Rough figures, taken from calculations and perturbed at random

## beta-Ga2O3, Mg–vacancy complex (MgGa–VGa)
approximate HSE06 hybrid DFT results
remark: Mg_Ga–v_Ga(-4) may not be converged; Mg_Ga–v_Ga can rearrange into a lower defect; v_Ga can rearrange into a lower defect
binding energy Eb ((Mg_{Ga}–Va_{Ga})⁴⁻ formed from Mg_{Ga}⁻ + Va_{Ga}³⁻, positive if bound): -1.06 eV

## baddeleyite-type HfO2, N–N complex (NO–NO)
approximate HSE06 hybrid DFT results
binding energy Eb ((N_{O}–N_{O})³⁺ formed from N_{O}⁺ + N_{O}²⁺, positive if bound): 3.85 eV

## Ge, Sn–vacancy complex (SnGe–VGe)
approximate HSE06 hybrid DFT results
binding energy Eb ((Sn_{Ge}–Va_{Ge})²⁻ formed from Sn_{Ge}⁰ + Va_{Ge}²⁻, positive if bound): 1.08 eV

## GeO2 in P3121, Pt migration by the interstitial mechanism, α-quartz, charge 0
approximate r2SCAN meta-GGA results
ΔEm ([0 0 1] direction): 1.43 eV